At the ML-r2SCAN level, one gallium and one aluminum atom with their lattice sites swapped in ordered Al0.5Ga0.5As (space group P-4m2) (charge: 0) shows an energy cost of swapping two nearby atoms of -0.05 eV.

According to ML-r2SCAN, S and As on each other's sites in Sc6Sb3As2S (space group C2/m) (charge: 0) has an energy cost of swapping two nearby atoms of 0.43 eV.

According to ML-r2SCAN, one platinum and one magnesium atom with their lattice sites swapped in F6 Mg1 Pt1 (space group R-3) (charge: 0) has an energy cost of swapping two nearby atoms of 2.98 eV.

At the ML-r2SCAN level, one lutetium and one scandium atom with their lattice sites swapped in Ge1 Lu1 Sc1 (space group I4/mmm) (charge: 0) shows an energy cost of swapping two nearby atoms of 0.45 eV.